Surrogate-model predictions

compound	method	remark	work of separation [J/m²]
hexagonal MgB2 (10-11)/tetragonal HgCdTe2 (100) [zincblende (110)]	surrogate r2SCAN+rVV10	this method failed a lab check: work of separation	0.91
L12 TmIn3 (100)/tetragonal Ti2N (110)	surrogate r2SCAN+rVV10	-	3.16
P213 CoSi(100) on F-43m BeTe(100)	surrogate r2SCAN+rVV10	this method failed a lab check: work of separation	1.42
rhombohedral AgInO2 (01-12)/tetragonal LaOCl (001)	surrogate r2SCAN+rVV10	-	0.44
interface between CoAl (110) and ζ-Fe2N-type V2C (111)	surrogate r2SCAN+rVV10	this method has passed no lab check, and failed one on pairs that react	3.38
hexagonal LaGa2 (10-11)/cubic Mo3Si (110)	surrogate r2SCAN+rVV10	-	3.37
tetragonal MnIr (112)/tetragonal MgF2 (110)	surrogate r2SCAN+rVV10	this method failed a lab check: work of separation	0.73
P4/nmm LaCuOS(102) on F-43m AlAs(110)	surrogate r2SCAN+rVV10	-	1.1